Values estimated by a neural network for known or invented materials (not calculations):

ML-r2SCAN with HSE06's shift gives amorphous Nb69Sc16Cu15 oxynitride with 49% N (remark: a learned potential made the glass; this method failed a lab check) an estimated Tauc optical gap of 2.89 eV.
ML-r2SCAN with HSE06's shift predicts that melt-quenched amorphous Ge49Sn24Te27 (remark: a learned potential made the glass; this method failed a lab check) has an estimated Tauc optical gap of 0.27 eV.
ML-r2SCAN with HSE06's shift gives melt-quenched amorphous Hf0.49Y0.4Al0.11O1.745 (remark: a learned potential made the glass; this method failed a lab check) an estimated Tauc optical gap of 5.55 eV.
ML-r2SCAN with HSE06's shift gives amorphous Hf85Fe10Si5 oxide (remark: a learned potential made the glass; this method failed a lab check) an estimated Tauc optical gap of 4.68 eV.
ML-r2SCAN with HSE06's shift gives melt-quenched amorphous Ba0.44La0.43Zr0.13OxNy (N/(N+O) = 0.13) (remark: a learned potential made the glass; this method failed a lab check) an estimated Tauc optical gap of 3.16 eV.
ML-r2SCAN with HSE06's shift predicts that melt-quenched amorphous Hf0.52Al0.48OxNy (N/(N+O) = 0.25) (remark: a learned potential made the glass; this method failed a lab check) has an estimated Tauc optical gap of 4.12 eV.
ML-r2SCAN with HSE06's shift gives melt-quenched amorphous Ca6S56Te38 (remark: a learned potential made the glass; this method failed a lab check) an estimated Tauc optical gap of 0.90 eV.
ML-r2SCAN with HSE06's shift predicts that melt-quenched amorphous Hf0.91Sc0.09OxNy (N/(N+O) = 0.38) (remark: a learned potential made the glass; this method failed a lab check) has an estimated Tauc optical gap of 3.45 eV.